Rough figures, taken from calculations and perturbed at random.

Applied to a complex of a La monovacancy and a Sr-for-La substitution (VLa–SrLa) in rhombohedral perovskite LAO (remark: Sr_La–v_La(0) has rearranged away from the named sites; the host may rearrange around Sr_La–v_La(0)), approximate hybrid DFT (HSE06) gives the binding energy (positive if they attract) (between neutral defects) as 1.48 eV.
The migration barrier (in all three dimensions) for $\mathrm{Zn_{i}}$ diffusion in SrTiO$_3$ (STO) (#140, tetragonal, charge state +2), according to approximate DFT (r2SCAN), is 0.82 eV.
In this work, the segregation energy (from the interior of Si0.5Ge0.5) for an interfacial Bi_Ge or Bi_Si defect in the Si$_{0.5}$Ge$_{0.5}$/Si(001) heterostructure (1.69×10¹⁴ per cm²) (remark: the alloy is an ordered stand-in) at the approximate DFT (r2SCAN) level is 0.0 eV.
Note that the approximate DFT (r2SCAN) lowest energy found relative to the nearest pair (charge -3, 4.56 Å apart) for a complex of a Zr monovacancy and a Nb-for-Zr substitution (VZr–NbZr) in monoclinic zirconium dioxide (#14) is about 0.8 eV.
The value we adopt for the approximate hybrid DFT (HSE06) transition level below conduction band (+1/0) of a complex of a Hf-for-Al substitution and a Ca-for-La substitution (HfAl–CaLa) in rhombohedral LAO (#167) is about 5.01 eV.
For NiAl (110) on PtCoO$_2$ (01$\bar{1}$2) (remark: this method failed its lab check), the approximate r2SCAN+rVV10 work of separation is about 2.23 J/m².
Approximate DFT (r2SCAN) puts the activation energy of diffusion for Sn migration by the vacancy mechanism in Rh (Fm-3m, fcc, on Rh's site, paired with a vacancy of Rh) at about 3.76 eV.
With exchange and correlation described by approximate DFT (r2SCAN), the segregation energy (from the interior of Si) for Ge on (001) Si with C substitution for either Ge or Si at the interface (0.84×10¹⁴ per cm²) is -0.01 eV.
What does approximate hybrid DFT (HSE06) give for the metastable transition level above valence band (+1/0) of a complex of a Ti-for-Al substitution and a C-for-Al substitution (TiAl–CAl) in corundum (aluminum oxide) (remark: C_Al–Ti_Al(0) has rearranged away from the named sites)? about 3.9 eV.
